Rough figures, taken from calculations and perturbed at random

We ran approximate HSE06 on the F-on-O substitution next to S on the O sublattice in low quartz (SiO2) and found that its energy lowering upon pairing, F_O(-1) + S_O(0) → F_O–S_O(-1) is 0.27 eV. When the As_Si substitutional defect directly beside the Ni interstitial in silicon is calculated with approximate HSE06 (remark: As_Si–Ni_i(0) is lower with its parts further apart), the binding energy of the pair in charge state 0 is 0.26 eV. When Be substituting for Si beside Be at a Si site in 4H-SiC [P63mc] is calculated with approximate HSE06 (remark: Be_Si–Be_Si(0) may not be converged; Be_Si–Be_Si can rearrange into a lower defect), the binding energy (positive if they attract) (between neutral defects) is 0.13 eV. When C on O's site next to a vacancy of O in m-HfO2 is calculated with approximate HSE06 (remark: C_O–v_O(+8) may not be converged; the host may rearrange around C_O(+6); C_O(+6) may not be converged), the binding energy (positive if they attract) (C_O(+6) + v_O(+2) → C_O–v_O(+8)) is -2.7 eV. We ran approximate HSE06 on a nearest-neighbor pair of a missing Ga atom and Sc on the Ga site in wurtzite GaN (remark: Sc_Ga–v_Ga can rearrange into a lower defect) and found that its fixed-charge binding energy (q = +1) is -0.2 eV. We ran approximate HSE06 on Ta on Hf's site next to a vacancy of Hf in Hf0.5Zr0.5O2 in hafnia's polar orthorhombic form, with Hf and Zr in alternate (001) planes (remark: the host may rearrange around Ta_Hf–v_Hf(+1); v_Hf(0) can rearrange into a lower defect; the host may rearrange around v_Hf(0); v_Hf can rearrange into a lower defect) and found that its stabilization energy of the pair in Ta_Hf(+1) + v_Hf(0) → Ta_Hf–v_Hf(+1) is 0.72 eV. When La replacing a Ca atom paired with a missing Ca atom in fluorite CaF2 is calculated with approximate HSE06 (remark: the host may rearrange around La_Ca–v_Ca(+2); a lower state of La_Ca–v_Ca(+2) may be missing; the host may rearrange around v_Ca(+1); a lower state of v_Ca(+1) may be missing), the equilibrium binding energy at the host's own trapped hole's level is -0.09 eV. When a vacancy of Si next to interstitial O in β-Si3N4 is calculated with approximate HSE06 (remark: v_Si–O_i can rearrange into a lower defect; v_Si can rearrange into a lower defect), the binding energy of the +3 complex is 4.7 eV. We ran approximate HSE06 on P substituting for Si beside B in place of one Si atom in Si2N2O [Cmc21] (remark: some electrons of B_Si–P_Si(-4) may be the host's own; B_Si–P_Si(-4) may not be converged; the host may rearrange around B_Si–P_Si(-4); some electrons of P_Si(-3) may be the host's own) and found that its defect-pair binding energy for B_Si(-1) + P_Si(-3) → B_Si–P_Si(-4) is -1.16 eV. We ran approximate HSE06 on the N_P-H_i pair in zinc-blende GaP and found that its binding energy in the neutral charge state is 1.28 eV. We ran approximate HSE06 on Zn occupying one Ga site with a single In atom replacing Ga as its nearest neighbour in beta-Ga2O3 [C2/m] and found that its binding energy for In_Ga(0) + Zn_Ga(-1) → In_Ga–Zn_Ga(-1) is -0.27 eV. We ran approximate HSE06 on Al on Zn's site next to Cl on S's site in zinc-blende ZnS [F-43m] (remark: Al_Zn–Cl_S(+2) is lower with its parts further apart) and found that its complex binding energy for total charge +2 is -0.66 eV. We ran approximate HSE06 on the Zn monovacancy immediately neighbouring Ag at a site normally held by Zn in wurtzite ZnO [P63mc] and found that its binding energy (positive if they attract) (Ag_Zn(-1) + v_Zn(-2) → Ag_Zn–v_Zn(-3)) is -0.66 eV. When the Sc_Al-N_i pair in wurtzite AlN [P63mc] is calculated with approximate HSE06, the energy gain upon Sc_Al(0) + N_i(0) → Sc_Al–N_i(0) is 0.74 eV. When interstitial H next to interstitial H in rock-salt MgO is calculated with approximate HSE06, the binding energy (positive if they attract) (H_i(-1) + H_i(-1) → H_i–H_i(-2)) is 0 eV. We ran approximate HSE06 on the Hf_In-W_In pair in crystalline InGaZnO4, with Ga and Zn ordered in rows and found that its binding energy of the pair in charge state +3 is 0.14 eV. When a complex of a vacant Si site and interstitial H in zinc-blende SiGe [F-43m] (an ordered alloy) is calculated with approximate HSE06, the binding energy (positive if they attract) (v_Si(0) + H_i(-1) → v_Si–H_i(-1)) is 2.06 eV. When Ti on Al's site next to Zr on Al's site in α-Al2O3 is calculated with approximate HSE06, the defect-pair binding energy for Ti_Al(0) + Zr_Al(+1) → Ti_Al–Zr_Al(+1) is 0.58 eV. We ran approximate HSE06 on N substituting for O next to a single P atom replacing Ge in quartz-type GeO2 and found that its energy released by the reaction N_O(0) + P_Ge(+1) → N_O–P_Ge(+1) is -0.16 eV. When the C_As-V_As complex in cubic BAs [F-43m] is calculated with approximate HSE06 (remark: C_As–v_As(-1) can rearrange into a lower defect; v_As(0) can rearrange into a lower defect), the binding energy associated with C_As(-1) + v_As(0) → C_As–v_As(-1) is 0.47 eV. We ran approximate HSE06 on a V_Zn vacancy beside Li replacing a Zn atom in zinc-blende ZnSe (remark: Li_Zn–v_Zn can rearrange into a lower defect) and found that its complex binding energy, Li_Zn(-1) + v_Zn(-1) → Li_Zn–v_Zn(-2) is 0.18 eV. When the nearest-neighbour pair of one Al atom in place of a host Ti atom and F on the O sublattice in tetragonal SrTiO3 is calculated with approximate HSE06 (remark: sensitive to the host's soft mode; the perfect host can distort, which the reference lacks), the binding energy evaluated at the conduction band's bottom is 0.17 eV. We ran approximate HSE06 on Te on As's site next to Zn on Ga's site in CuAu-I ordered InGaAs2 [P-4m2] (an ordered alloy) and found that its binding energy (positive if they attract) (Fermi level at mid-gap) is 0.98 eV. We ran approximate HSE06 on a complex of an empty As lattice site and a vacancy left by a missing Al atom at nearest-neighbour separation in B3 AlAs (remark: v_Al can rearrange into a lower defect) and found that its binding energy for v_Al(-3) + v_As(+1) → v_Al–v_As(-2) is 2.24 eV. We ran approximate HSE06 on a vacancy left by a missing La atom immediately neighbouring one Y atom in place of a host La atom in hexagonal La2O3 [P-3m1] (remark: the host may rearrange around Y_La–v_La(0); the host may rearrange around v_La(0)) and found that its binding energy (positive if they attract) (Y_La(0) + v_La(0) → Y_La–v_La(0)) is -0.05 eV. We ran approximate HSE06 on the 1NN complex of the Cu vacancy with the H_i defect in Cu2O [Pn-3m] (remark: the host may rearrange around v_Cu(0)) and found that its neutral binding energy is 3.15 eV. When the first-neighbour pair formed by N at a site normally held by S and a vacancy on the Mo sublattice in 2H-MoS2 [P63/mmc] is calculated with approximate HSE06 (remark: N_S–v_Mo can rearrange into a lower defect), the binding energy (positive if they attract) (Fermi level at the valence band's top) is 0.67 eV. We ran approximate HSE06 on an extra, interstitial hydrogen atom beside lanthanum substituting for hafnium in HfSiO4 [I41/amd] and found that its energy released by the reaction La_Hf(-1) + H_i(+1) → La_Hf–H_i(0) is 0.84 eV. When the nearest-neighbour configuration of H at an interstitial site and a single O interstitial in diamond-cubic Ge [Fd-3m] is calculated with approximate HSE06, the fixed-charge binding energy (q = +1) is 1.2 eV.